Surrogate-model predictions

surrogate r2SCAN+rVV10 run on molybdenum(110) coating on thorium dioxide (110) (fluorite structure) (remark: this method failed a lab check: a work of adhesion's change between two substrates) finished: W_sep = 1.36 J m⁻²
surrogate r2SCAN+rVV10 run on film of Fm3̄m terbium arsenide (100) on I4̄2d copper gallium diselenide (110) (remark: this method failed a lab check: work of separation) finished: W_sep = 0.71 J m⁻²
surrogate r2SCAN+rVV10 run on ruthenium aluminide (110) coating on yttrium orthosilicate (1̄11) (X2 oxyorthosilicate structure) (remark: this method failed a lab check: a work of adhesion's change between two substrates) finished: W_sep = 1.22 J m⁻²
surrogate r2SCAN+rVV10 run on film of P4₃2₁2 copper(I) sulfide (102) on P6₃/mmc manganese telluride (0001) finished: W_sep = 0.67 J m⁻²